Estimated by a model fitted to DFT

{"compound": "film of TiSi(210) [Pnma] on NiTiO3(10-11) [R-3]", "method": "surrogate r2SCAN+rVV10", "remark": "this method failed a lab check: work of separation", "work per unit area to separate the interface into two free surfaces [J/m²]": 1.8}
{"compound": "film of SrCaSi(001) [Pnma] on FeP2(010) [Pnnm]", "method": "surrogate r2SCAN+rVV10", "work per unit area to separate the interface into two free surfaces [J/m²]": 1.7}
{"compound": "film of NaH(100) [Fm-3m] on InSb(110) [F-43m]", "method": "surrogate r2SCAN+rVV10", "work per unit area to separate the interface into two free surfaces [J/m²]": 0.4}
{"compound": "film of AlTi4N3(0001) [P63/mmc] on PtGeSe(010) [Pca21]", "method": "surrogate r2SCAN+rVV10", "remark": "this method failed a lab check: work of separation", "work per unit area to separate the interface into two free surfaces [J/m²]": 3.3}
{"compound": "film of Cr(111) [Im-3m] on KLaO2(0001) [R-3m]", "method": "surrogate r2SCAN+rVV10", "remark": "this method failed a lab check: work of separation", "work per unit area to separate the interface into two free surfaces [J/m²]": 0.4}
{"compound": "film of Ba2NF(0001) [R-3m] on Rb2PtCl6(111) [Fm-3m]", "method": "surrogate r2SCAN+rVV10", "work per unit area to separate the interface into two free surfaces [J/m²]": 0.6}
{"compound": "film of CaAg(111) [Cmcm] on BaSi2O5(100) [Pnma]", "method": "surrogate r2SCAN+rVV10", "remark": "this method failed a lab check: work of separation", "work per unit area to separate the interface into two free surfaces [J/m²]": 0.8}
{"compound": "R-3c Al2O3(0001) on R-3m Ba2NF(01-12)", "method": "surrogate r2SCAN+rVV10", "work per unit area to separate the interface into two free surfaces [J/m²]": 1.7}